1. aluminium fluoride (AlF$_3$) (space group Cmmm): ML-r²SCAN optical permittivity ε$_{opt}$ 1.88